Surrogate-model predictions

Calculations on a gallium arsenide (111)B/silver tetrafluoroaurate (112) stack with estimated r2SCAN+rVV10 yield a work of separation of 1.02 J/m².

Calculations on a lanthanum monotelluride (100)/Pd4Se(001) stack with estimated r2SCAN+rVV10 yield a work of separation of 2.75 J/m².

With estimated r2SCAN+rVV10, we obtain for a nickel monoboride (010)/osmium diantimonide (010) stack (remark: this method failed a lab check: work of separation) a work of separation of 1.48 J/m².

Calculations on a copper(111)/niobium-tin(110) stack with estimated r2SCAN+rVV10 yield a work of separation of 3.62 J/m².

With estimated r2SCAN+rVV10, we obtain for an ErMg(111)/holmium(0001) stack a work of separation of 2.41 J/m².

Calculations on I4/mcm Mo5Ge3(101) on Pm-3m ScPd3(111) with estimated r2SCAN+rVV10 yield a work of separation of 3.39 J/m².

With estimated r2SCAN+rVV10, we obtain for a LaRh2(110)/actinium(100) stack a work of separation of 3.09 J/m².

Calculations on a molybdenum mononitride (10-10)/rhodium(100) stack with estimated r2SCAN+rVV10 yield a work of separation of 4.07 J/m².